Estimates for ideal, clean interfaces

## hexagonal AuSn(10-10)/cubic LaMg(100) interface
ML-estimated r²SCAN+rVV10 results
separation work: 2.48 J m-2

## W(100) (Pm-3n)/monoclinic Zn₃Mo₂O₉(101) interface
ML-estimated r²SCAN+rVV10 results
remark: this method failed a lab check: work of separation
separation work: 2.03 J m-2

## hexagonal NbB₂(0001)/InSe(0001) (P-6m2) interface
ML-estimated r²SCAN+rVV10 results
remark: this method failed a lab check: work of separation
separation work: 2 J m-2

## orthorhombic SrZnO₂(001)/orthorhombic SrY₂O₄(100) interface
ML-estimated r²SCAN+rVV10 results
separation work: 1 J m-2

## cubic NiMnSb(111)/monoclinic ScNbO₄(110) interface
ML-estimated r²SCAN+rVV10 results
remark: this method failed a lab check: work of separation
separation work: 1.67 J m-2

## cubic ZrN(100)/orthorhombic LaScO₃(100) interface
ML-estimated r²SCAN+rVV10 results
remark: this method failed a lab check: work of separation
separation work: 1.78 J m-2

## cubic Al(111)/orthorhombic OsP₂(010) interface
ML-estimated r²SCAN+rVV10 results
remark: this method failed a lab check: work of separation
separation work: 2.4 J m-2

## cubic ErAs(100)/tetragonal TaP(101) interface
ML-estimated r²SCAN+rVV10 results
separation work: 1.74 J m-2

## rhombohedral NiS(11-20)/W(100) (Im-3m) interface
ML-estimated r²SCAN+rVV10 results
separation work: 3.94 J m-2

## F-43m CdS(111)A on P63/mmc WS2(0001)
ML-estimated r²SCAN+rVV10 results
separation work: 0.33 J m-2

## hexagonal Zr₃Al₃C₅(0001)/orthorhombic Cu₃Al(100) interface
ML-estimated r²SCAN+rVV10 results
separation work: 2.53 J m-2

## orthorhombic NaAlF₄(010)/orthorhombic Ca₂SiO₄(010) interface
ML-estimated r²SCAN+rVV10 results
separation work: 0.79 J m-2

## R32 Ga7Te10(01-12) on Fm-3m AgBr(110)
ML-estimated r²SCAN+rVV10 results
separation work: 0.61 J m-2

## cubic Ag₂O(110)/trigonal HfS₂(0001) interface
ML-estimated r²SCAN+rVV10 results
separation work: 0.73 J m-2

## I4/mmm NbPd3(001) on I-4 ZnGa2Se4(100)
ML-estimated r²SCAN+rVV10 results
remark: this method failed a lab check: work of separation
separation work: 2.09 J m-2

## hexagonal Zn(0001)/cubic MgPd(111) interface
ML-estimated r²SCAN+rVV10 results
separation work: 2.6 J m-2

## Zr(0001) on top of MoSi₂(101)
ML-estimated r²SCAN+rVV10 results
remark: this method has passed no lab check, and failed one on pairs that react
ideal work of separation (W_sep): 4.16 J m-2

## cubic Ca(110)/rhombohedral B₆As(01-12) interface
ML-estimated r²SCAN+rVV10 results
remark: this method failed a lab check: work of separation
separation work: 2.25 J m-2

## cubic TmAu(111)/hexagonal WSe₂(0001) interface
ML-estimated r²SCAN+rVV10 results
remark: this method failed a lab check: work of separation
separation work: 1.1 J m-2

## cubic Ir(110)/monoclinic Pt₃Si(11-1) interface
ML-estimated r²SCAN+rVV10 results
separation work: 4.26 J m-2

## cubic CdSe(100)/cubic NaBr(100) interface
ML-estimated r²SCAN+rVV10 results
separation work: 0.44 J m-2

## cubic RhSi(100)/cubic Co₂MnSi(111) interface
ML-estimated r²SCAN+rVV10 results
separation work: 3.91 J m-2

## tetragonal SnO₂(101)/hexagonal CuAlO₂(11-20) interface
ML-estimated r²SCAN+rVV10 results
separation work: 1.89 J m-2

## P4/mmm TiAlN2(001) [rock salt (100)] on Cmc21 Bi2SiO5(110)
ML-estimated r²SCAN+rVV10 results
remark: this method failed a lab check: work of separation
separation work: 1.9 J m-2